Surrogate-model predictions

At the ML-predicted r2SCAN+rVV10 level, the monoclinic AlNbO₄(20-1)/cubic MnS(100) interface shows a work of separation of 0.7 J/m².
At the ML-predicted r2SCAN+rVV10 level, Pd(111) on top of SrF₂(110) (remark: this method failed a lab check: a work of adhesion's change between two substrates) shows a work of separation of 0.6 J/m².
According to ML-predicted r2SCAN+rVV10, the tetragonal MoSi₂(110)/tetragonal WB(001) interface has a work of separation of 4.1 J/m².
According to ML-predicted r2SCAN+rVV10, the hexagonal Nd(0001)/antifluorite Li₂O(111) interface (remark: this method failed a lab check: work of separation) has a work of separation of 0.5 J/m².
According to ML-predicted r2SCAN+rVV10, the hexagonal TiSe(10-10)/cubic YZn(110) interface has a work of separation of 1.6 J/m².
At the ML-predicted r2SCAN+rVV10 level, the hexagonal Re(10-10)/tetragonal Nb₄N₅(100) interface shows a work of separation of 3.2 J/m².
At the ML-predicted r2SCAN+rVV10 level, Ce(001) on Mo-ended Mo3Si(001) (A15 structure) (remark: this method has passed no lab check, and failed one on pairs that react) shows a work of separation of 3.5 J/m².
At the ML-predicted r2SCAN+rVV10 level, the cubic BaNbO₃(100)/CrB-type NiB(010) interface shows a work of separation of 2.6 J/m².
At the ML-predicted r2SCAN+rVV10 level, the PbFCl-type NdSF(001)/trigonal CaI₂(0001) interface shows a work of separation of 0.2 J/m².
According to ML-predicted r2SCAN+rVV10, Cmcm Hf3AlN(001) on C2/m Y2Si2O7(110) (remark: this method failed a lab check: work of separation) has a work of separation of 1.7 J/m².
According to ML-predicted r2SCAN+rVV10, the monoclinic ZrTe₃(001)/cubic PrB₆(111) interface has a work of separation of 0.5 J/m².
According to ML-predicted r2SCAN+rVV10, Fm-3m HfB12(110) on Immm Li2PdO2(001) (remark: this method failed a lab check: work of separation) has a work of separation of 1.9 J/m².
At the ML-predicted r2SCAN+rVV10 level, Pm-3m NdB6(111) on P63/mmc MgMoN2(10-10) (remark: this method failed a lab check: work of separation) shows a work of separation of 1.6 J/m².
At the ML-predicted r2SCAN+rVV10 level, the hexagonal Zr₃Al₃C₅(0001)/D03 Fe₃Si(111) interface shows a work of separation of 3.2 J/m².
According to ML-predicted r2SCAN+rVV10, the B2 YAg(110)/tetragonal SmSF(001) interface (remark: this method failed a lab check: work of separation) has a work of separation of 1.8 J/m².
At the ML-predicted r2SCAN+rVV10 level, the monoclinic HfZrO₄(001) [ferroelectric hafnia (100)]/tetragonal HfO₂(001) interface shows a work of separation of 3.7 J/m².
At the ML-predicted r2SCAN+rVV10 level, the bcc Mo(100)/cubic ScPdSb(100) interface (remark: this method failed a lab check: work of separation) shows a work of separation of 3.6 J/m².
At the ML-predicted r2SCAN+rVV10 level, the L12 CuAu₃(100)/cubic AlP(110) interface (remark: this method failed a lab check: work of separation) shows a work of separation of 1.8 J/m².
At the ML-predicted r2SCAN+rVV10 level, the cubic MgAu(111)/1T-PdTe₂(0001) interface shows a work of separation of 1.3 J/m².
At the ML-predicted r2SCAN+rVV10 level, the tetragonal TiAl₃(001)/orthorhombic Sb₂Se₃(100) interface (remark: this method failed a lab check: work of separation) shows a work of separation of 1.8 J/m².
At the ML-predicted r2SCAN+rVV10 level, the bcc W(110)/cubic RbGeI₃(110) interface (remark: this method failed a lab check: work of separation) shows a work of separation of 1.5 J/m².
At the ML-predicted r2SCAN+rVV10 level, Rh(001) on top of Bi₂O₃(−101) (remark: this method failed a lab check: a work of adhesion's change between two substrates) shows a work of separation of 1.5 J/m².
According to ML-predicted r2SCAN+rVV10, the hexagonal Re(0001)/cubic InP(100) interface (remark: this method failed a lab check: work of separation) has a work of separation of 3.2 J/m².
At the ML-predicted r2SCAN+rVV10 level, the orthorhombic Cs₂S₃(010)/cubic Cu₃VS₄(110) interface shows a work of separation of 0.6 J/m².